Properties predicted by machine learning for real and hypothetical materials

Within ML-r²SCAN with HSE06's shift, a-Lu-Si-Hf-O (cation ratio Lu:Si:Hf = 66:24:10) (remark: a learned potential made the glass; this method failed a lab check) is found to have a predicted E_g (Tauc) of 5.6 eV.
Within ML-r²SCAN+rVV10, the (0001) surface plane of trigonal LuAl3Te6 (P-31c) is found to have a specific surface energy of 0.1 J/m2.
Within ML-r²SCAN, rhombohedral CsSeO2(NO3)3 (R-3c) (remark: without LO-TO splitting) is found to have a top zone-centre optical mode of 1512 cm^-1.
Within ML-r²SCAN+U, the (001) surface plane of orthorhombic PAsO3 (Pnma) is found to have an E_vac − E_VBM of 6.5 eV.
Within ML-r²SCAN+rVV10, a-Si36.3La5.9O10.4N47.4 (remark: a learned potential made the glass) is found to have a formation energy E_f of -1.5 eV/atom.
The (150) surface plane of orthorhombic Hf2ZrSN (Cmcm) was studied in ML-r²SCAN, where its specific surface energy equals 1.6 J/m2.
a film of SrTiO3(100) on Rb2S3(110), lattice match 2 was studied in ML-r²SCAN+rVV10 with HSE06 band edges, where its valence-band offset (SrTiO3 minus Rb2S3) equals -2.0 eV.
Within ML-RPBE, the (111) surface plane of cubic Hf2IrZn (Fm-3m) is found to have an E_ads(Cl) from RPBE of -2.2 eV.
the NbSe2/ZrS3 monolayer junction was studied in ML-r²SCAN+rVV10 with HSE06 band edges (remark: this method failed a lab check), where its n-type Schottky barrier height equals 1.1 eV.
A neutral nitrogen vacancy in monoclinic Ca2YTaN4 (P2/m) (N-rich) was studied in ML-r²SCAN, where its formation enthalpy equals 2.6 eV.
Within ML-r²SCAN, ScSn2 on Ge(001) is found to have an interface energy of 0.3 J/m2.
amorphous Hf92La8 oxynitride with 50% N was studied in ML-r²SCAN with HSE06's shift (remark: a learned potential made the glass; this method failed a lab check), where its predicted E_g (Tauc) equals 3.2 eV.
Cd7Ga3Sb3Te7 (Pmm2) (carriers: holes) was studied in ML-HSE06 with spin-orbit coupling where it matters, averaged at 300 K, over all directions, where its average effective mass of holes with the HSE06 hybrid functional equals 0.28 mₑ.
the WN/ZnO(0001) interface was studied in ML-r²SCAN with HSE06 band edges (remark: this method failed a lab check), where its n-type Schottky barrier height equals -0.6 eV.
Within ML-r²SCAN with HSE06 band edges, Ni on β-Ga2O3(001) (remark: this method failed a lab check) is found to have an n-type Schottky barrier height of 1.1 eV.
Within ML-r²SCAN, monoclinic Ga2B (P2/m) is found to have an elastic shear modulus of 41 GPa.
Within ML-DD-RSH-CAM, an antimony substitutional on germanium in chalcopyrite magnesium germanium diphosphide (remark: further charges may be stable) is found to have a (-1/0) thermodynamic transition level above the valence band edge of 2.1 eV.
PdSb2 on 3C-SiC(001) was studied in ML-r²SCAN, where its interface energy equals 1.6 J/m2.
a film of KCl(100) on BaSe3(100) was studied in ML-r²SCAN+rVV10 with HSE06 band edges, where its valence-band offset (KCl minus BaSe3) equals -2.1 eV.
the LaAl0.5Lu0.5O3–SrZr0.25Ti0.75O3 heterointerface, (001) orientation, at the in-plane lattice constant of Ba0.5Ca0.5Hf0.75Ge0.25O3 was studied in an ML model of a dielectric-dependent hybrid + spin-orbit coupling (remark: this method failed a lab check), where its conduction-band offset (SrZr0.25Ti0.75O3 minus LaAl0.5Lu0.5O3) equals -3.0 eV.
Within ML-r²SCAN+rVV10, tetragonal CaRuP (P4/nmm) is found to have a Drude plasma energy ħΩ_p of 3.4 eV.
TaSb (P212121) was studied in ML-r²SCAN, where its Drude plasma energy ħΩ_p equals 1.8 eV.
Within ML-r²SCAN, a crystalline Ti3ZrN4 gate on HfO2, with 4.5 O/nm² at the interface (remark: a learned potential made the glass; this method failed a lab check) is found to have a WF_eff of 4.7 eV.
Within ML-HSE06 + spin-orbit coupling, the ZnSe0.9375Te0.0625–Zn0.4375Mg0.5625S0.9375Te0.0625 heterointerface, (001) orientation, at the in-plane lattice constant of ZnSe (remark: this method failed a lab check) is found to have a conduction-band offset (Zn0.4375Mg0.5625S0.9375Te0.0625 minus ZnSe0.9375Te0.0625) of 0.3 eV.